Machine-learned estimates follow: all values approximate what the named method would give, and none is a calculation or measurement. Some random noise has been added.

Result for the nearest-neighbour pair of the S_P substitutional defect and the W_i defect in GaP (F-43m), ML-estimated HSE06 level, neutral-pair binding energy (positive when the pair is more stable than its separate neutral parts): about 0.6 eV.
The work of separation (relaxed separated slabs minus the joined interface, per unit area, with the impurity on its preferred side) that ML-estimated r2SCAN assigns to W(110) in contact with CrB-type NbB(010) across an interface containing 1.2e15 atoms/cm² of S (remark: not checked against measurements) is about 2.03 J/m2.
Question: For an interstitial Au atom in the interfacial region of NiSi2 (fluorite type)/Si(110) (remark: an idealized interface), what is the interface segregation energy (referenced to the dopant inside the semiconductor, negative if the best interface site attracts it) in ML-estimated r2SCAN? Answer: -1.0 eV.
The ML-estimated r2SCAN dopant segregation energy (positive if the dopant prefers the semiconductor interior to every interface site) for an extra C atom between lattice sites at the boundary between Ge(111) and a film of Lu3Si5 (AlB2 type with ordered vacancies) (remark: an idealized interface) is -2.65 eV.
When an overlayer of W(110) on α-cristobalite-type SiO2(101) with an amount of B equivalent to 3/4 ML at the buried interface (remark: this method failed a lab check: a work of adhesion's change between two substrates) is treated with ML-estimated r2SCAN+rVV10, the separation energy per unit area (after relaxation, impurity kept on the side that minimizes the energy) is 0.49 J/m2.
For Pd at an interstitial site next to one Ru atom in an interstitial position in tetragonal SrTiO3, ML-estimated HSE06 gives the association energy (energy released on pairing, with all species neutral) as 1.0 eV.
